Estimates for ideal, clean interfaces

Crystal & Theory & Remark & Work of separation W$_{sep}$ [J m⁻²] \\
\hline
IrGe (011) grown on Ti (10$\bar{1}$1) & estimated r2SCAN+rVV10 & - & 4.5 \\
CuS (0001) grown on LiPd (0001) & estimated r2SCAN+rVV10 & - & 2.75 \\
CdTe (100) grown on AgScO$_{2}$ (01$\bar{1}$2) & estimated r2SCAN+rVV10 & - & 0.62 \\
MoP (10$\bar{1}$1) grown on LaSeF (10$\bar{1}$2) & estimated r2SCAN+rVV10 & this method failed a lab check: work of separation & 1.44 \\
In (101) grown on ScBO$_{3}$ (10$\bar{1}$4) & estimated r2SCAN+rVV10 & this method failed a lab check: work of separation & 0.41 \\
LiZn (111) grown on VP (10$\bar{1}$0) & estimated r2SCAN+rVV10 & - & 1.57 \\
Nb$_{3}$Pt (100) grown on Sn (110) & estimated r2SCAN+rVV10 & - & 3.17 \\
Hf$_{2}$S (0001) grown on SnF$_{3}$ (111) & estimated r2SCAN+rVV10 & this method failed a lab check: work of separation & 2.2 \\
RuAl$_{2}$ (001) grown on hexagonal MoTe$_{2}$ (0001) & estimated r2SCAN+rVV10 & - & 0.76 \\
Rb$_{2}$TeCl$_{6}$ (111) grown on SnSb$_{2}$Te$_{4}$ (0001) & estimated r2SCAN+rVV10 & - & 0.21 \\
Cu$_{3}$Al (021) grown on rhombohedral MoS$_{2}$ (0001) & estimated r2SCAN+rVV10 & this method failed a lab check: work of separation & 0.7 \\
ZrN (100) grown on Nb$_{2}$Se$_{3}$ (10$\bar{1}$) & estimated r2SCAN+rVV10 & - & 1.38 \\
P63/mmc Be(0001) on P4/mmm TiAl(101) & estimated r2SCAN+rVV10 & - & 3.34 \\
TiO (20$\bar{1}$) grown on Mg$_{2}$Si (111) & estimated r2SCAN+rVV10 & this method failed a lab check: work of separation & 1.1 \\
Al (111)/Ti-terminated 312 MAX-type Ti$_{3}$AlC$_{2}$ (0001) & estimated r2SCAN+rVV10 & this method has passed no lab check, and failed one on pairs that react & 3.68 \\
TiC (100) grown on V$_{2}$C (010) & estimated r2SCAN+rVV10 & - & 3.61 \\
Cmcm ZrSi2(001) on I4/mmm NbGa3(112) & estimated r2SCAN+rVV10 & - & 2.47 \\
CaZnF$_{4}$ (112) grown on Ag$_{3}$AsS$_{4}$ (010) & estimated r2SCAN+rVV10 & - & 0.49 \\
Li (110)/ilmenite-type ZnTiO$_{3}$ (10$\bar{1}$4) & estimated r2SCAN+rVV10 & this method failed a lab check: a work of adhesion's change between two substrates & 1.92 \\
P63mc KSnAs(10-10) on P4/nmm LaOF(001) & estimated r2SCAN+rVV10 & - & 0.73 \\
Fm-3m NaCl(100) on R-3m RbLaS2(10-14) & estimated r2SCAN+rVV10 & - & 0.34 \\
Cu (110) grown on Mo$_{2}$N (101) & estimated r2SCAN+rVV10 & - & 4.12 \\
SrCN$_{2}$ (01$\bar{1}$2) grown on Ba$_{3}$As$_{2}$O$_{8}$ (01$\bar{1}$2) & estimated r2SCAN+rVV10 & - & 1.1 \\
YSe (100) grown on Ru$_{5}$Si$_{3}$ (100) & estimated r2SCAN+rVV10 & - & 2.48 \\
Pr$_{2}$O$_{2}$S (0001) grown on tetragonal PbTiO$_{3}$ (100) & estimated r2SCAN+rVV10 & - & 1.35 \\
Pm-3m ZrIr3(100) on R-3m CdCl2(0001) & estimated r2SCAN+rVV10 & this method failed a lab check: work of separation & 0.51 \\
MoP (10$\bar{1}$0) grown on Ni (100) & estimated r2SCAN+rVV10 & - & 4.27 \\
HfRu (110) grown on Tm (0001) & estimated r2SCAN+rVV10 & - & 3.44 \\
Fd-3m ZrMo2(110) on Pnnm In4Te3(010) & estimated r2SCAN+rVV10 & this method failed a lab check: work of separation & 1.95 \\
TiAl(101) on ZrO2(111) (baddeleyite structure) & estimated r2SCAN+rVV10 & this method failed a lab check: a work of adhesion's change between two substrates & 1.77 \\
MgTi$_{2}$O$_{5}$ (110) grown on CaSb$_{2}$O$_{6}$ (10$\bar{1}$2) & estimated r2SCAN+rVV10 & - & 1.38 \\
Pnma PtGe(001) on P-4m2 Si3Ge(110) [diamond structure (100)] & estimated r2SCAN+rVV10 & this method failed a lab check: work of separation & 2.59 \\